Within ML-r2SCAN meta-GGA, crystalline Sn3MoC4 on amorphous Al2O3 (remark: a learned potential made the glass) is found to have a unrelaxed work of separation of 0.82 J/m².
PbHf3O8 in P2 was studied in ML-r2SCAN meta-GGA, where its static permittivity equals 21.0.
Within ML-r2SCAN meta-GGA, Ba3GaTiN4 in C2/c, No. 15 is found to have an estimated band gap of 0.54 eV.
Within ML-r²SCAN+rVV10, non-crystalline Ti0.55Hf0.32Zr0.07Bi0.06Ox (remark: a learned potential made the glass) is found to have a Young's modulus of 127 GPa.
a tetragonal CuAl2(211)/ζ-Fe2N-type V2C(010) junction was studied in ML-r²SCAN+rVV10 (remark: this method failed a lab check), where its work of separation equals 3.88 J/m².
Within ML-r²SCAN with HSE06's shift, non-crystalline hafnium silicon titanium oxide (Si/(Hf+Si+Ti) = 0.2, Ti/(Hf+Si+Ti) = 0.06) (remark: a learned potential made the glass; this method failed a lab check) is found to have an estimated Tauc gap of 4.58 eV.
K2EuSi4O10H in P21/m was studied in ML-r2SCAN meta-GGA, where its estimated band gap equals 0.65 eV.
Within ML-r²SCAN with HSE06's shift, amorphous As8S61Nb17Ge14 (remark: a learned potential made the glass; this method failed a lab check) is found to have an estimated Tauc gap of 1.85 eV.
SrRh3Mg2 in P6/mmm, No. 191 was studied in ML-r2SCAN meta-GGA, where its bulk modulus equals 98 GPa.
Within ML-r²SCAN with HSE06 band edges, the NbSn2–ZnTe(001) interface (remark: this method failed a lab check) is found to have an electron barrier of 1.32 eV.
Interstitial Sb in CuPtSbS3 in P212121 was studied in ML-r²SCAN with HSE06 band edges (remark: further charges may be stable), where its transition level above valence band (+1/0) equals 0.76 eV.
Within ML-r2SCAN meta-GGA, crystalline CaZrC2 on amorphous HfO2 (remark: a learned potential made the glass) is found to have a unrelaxed work of separation of 3.12 J/m².
Within ML-r²SCAN+U, ZnNiSnO4 in Imma, No. 74 (remark: without LO-TO splitting) is found to have a top optical phonon of 656 cm-1.
Within ML-r²SCAN+rVV10, amorphous In52Zn43Ge5 oxide (remark: a learned potential made the glass) is found to have a Young's modulus of 101 GPa.
Within ML-r2SCAN meta-GGA, Nb2Ni3Cu in P63/mmc is found to have an energy of formation of -0.15 eV/atom.
Vacancy-mediated Ag self-diffusion in PuAg2 in Fd-3m, No. 227 (path: the easiest) was studied in ML-r²SCAN on a learned potential's paths, where its migration barrier equals 0.43 eV.
The (111) surface of Sr8O7 in Cmme, No. 67 was studied in ML-r2SCAN meta-GGA, where its adsorption energy of OH by r2SCAN equals -2.30 eV.
Within ML-r²SCAN+rVV10, the (100) surface of Hg4O3S in Pmn21 is found to have a surface energy of 0.38 J/m2.
the Hf5Ga3–diamond(001) interface was studied in ML-r²SCAN with HSE06 band edges (remark: this method failed a lab check), where its electron barrier equals 3.96 eV.
Within ML-r²SCAN+rVV10, the ZrSiS–1L-BiOI interface is found to have a unrelaxed work of separation of 0.25 J/m².
Within ML-HSE06 hybrid DFT, SrCe2Se4 in I-42d, No. 122 is found to have an electronic permittivity of 6.91.
Within ML-HSE06 hybrid DFT, the (100) surface of Ag3Sn5P6 in P42/mbc, No. 135 (from the bulk band edges) is found to have an ionization energy of 4.89 eV.
Within ML-r²SCAN+rVV10, Al(001) on VN(110) (remark: this method failed a lab check) is found to have a work of separation of 2.87 J/m².
Within ML-r2SCAN meta-GGA, amorphous Se51Ta49 oxide (remark: a learned potential made the glass) is found to have a static dielectric constant of 15.5.